Estimates, from a fitted model

# ML-estimated Debye θ [K]; ML-estimated highest zone-centre phonon frequency [THz]
SmPAu: 259 7.86
Al0.78Ga0.22As: 373 11.3
In0.01Ga0.99Sb: 268 6.81
Bi3IrMn: 110 5.43
NdGeAg (P63mc): 284 5.98
Nb20.4Mo0.75Ru4.95Ge3.9: 403 9.00
Bi2Cu2YS2O4: 259 16.8
Tl2Ba2Ge2Se7: 156 8.52